Surrogate-model predictions

MgSiAs2 (110)/MgBr2 (0001) by estimated r2SCAN+rVV10 => work of separation 0.16 J/m²
NbO (100)/TiC (100) by estimated r2SCAN+rVV10 => work of separation 5.17 J/m²